Properties predicted by machine learning for possibly hypothetical materials (not simulated directly)

At the ML-r²SCAN+rVV10 level, Tl (0001) on top of MgO (110) (rock salt type) (remark: this method failed a lab check) shows an interfacial work of separation of 0.9 J m-2.
According to ML-r²SCAN+U, MoAlO3 (11-1) (No. 15) has an E_surf of 1.6 J m-2.
According to ML-r²SCAN+rVV10, Ra3Sn2Si2Se (I4cm) has a bulk modulus K of 32 GPa.
At the ML-r²SCAN+rVV10 with HSE06 band edges level, Pmn21 Cu2MgSiSe4 (010) on a Fm-3m K2O (111) substrate shows a valence band offset of Cu2MgSiSe4 with respect to K2O of -1.3 eV.
At the ML-DFT (r2SCAN) level, Mg4Pd2Ca (No. 139) shows a bulk modulus K of 61 GPa.
At the ML-DD-RSH-CAM level, Li on Cd's site in CdSnSbP (Cc) (remark: further charges may be stable) shows a (-/0) level relative to the valence band maximum of 0.0 eV.
At the ML-DFT (r2SCAN) level, In3Rh4La2 (111) (No. 64) shows an E_surf of 1.2 J m-2.
According to ML-DFT (r2SCAN), MgHo2Ge2 (No. 127) has a Drude plasma frequency calculated with r2SCAN of 2.7 eV.